Estimates for ideal, clean interfaces

Pnma GdScO3(100) on Pnnm PtO2(100) | ML-predicted r²SCAN+rVV10 | work of separation 2.81 J/m²
monoclinic Ni₃Sn₄(001) on a cubic NaBr(100) substrate | ML-predicted r²SCAN+rVV10 (remark: this method failed a lab check: work of separation) | work of separation 0.36 J/m²
CrB-type NiB(111) on a tetragonal BiOCl(001) substrate | ML-predicted r²SCAN+rVV10 (remark: this method failed a lab check: work of separation) | work of separation 0.32 J/m²
L12 ScRh₃(100) on an orthorhombic CaTiO₃(010) substrate | ML-predicted r²SCAN+rVV10 (remark: this method failed a lab check: work of separation) | work of separation 2.59 J/m²
C2/c LiTa3O8(110) on Fm-3m PbF2(110) | ML-predicted r²SCAN+rVV10 | work of separation 0.22 J/m²
Cmcm CaTi2O4(001) on P-6m2 NbN(10-10) | ML-predicted r²SCAN+rVV10 | work of separation 2.18 J/m²
P4/mmm TaRu(110) on Cmcm ScGe(001) | ML-predicted r²SCAN+rVV10 | work of separation 3.13 J/m²
orthorhombic Ti₃B₄(001) on a hexagonal PdTe(101̄0) substrate | ML-predicted r²SCAN+rVV10 | work of separation 2.58 J/m²
ZnF₂(100) with a Pb(111) overlayer | ML-predicted r²SCAN+rVV10 (remark: this method has passed no lab check, and failed one on pairs that react) | work of separation 0.37 J/m²
loellingite FeAs₂(010) on a cubic SiGe(110) substrate | ML-predicted r²SCAN+rVV10 | work of separation 1.45 J/m²
SnSe(100) (Pnma) on a rhombohedral RbLuSe₂(112̄0) substrate | ML-predicted r²SCAN+rVV10 | work of separation 0.43 J/m²
L12 ScRh₃(110) on a tetragonal WO₃(001) substrate | ML-predicted r²SCAN+rVV10 (remark: this method failed a lab check: work of separation) | work of separation 1.65 J/m²
cubic GaSb(111)A on a cubic CuI(111)A substrate | ML-predicted r²SCAN+rVV10 | work of separation 0.53 J/m²
Pca21 HfO2(100) on Pna21 ZnSiN2(010) | ML-predicted r²SCAN+rVV10 | work of separation 3.13 J/m²
zinc-blende BeTe(110) on a triclinic Te₃SeO₈(001) substrate | ML-predicted r²SCAN+rVV10 | work of separation 0.35 J/m²
Fd-3m LaRh2(110) on F-43m ZnS(110) | ML-predicted r²SCAN+rVV10 (remark: this method failed a lab check: work of separation) | work of separation 1.75 J/m²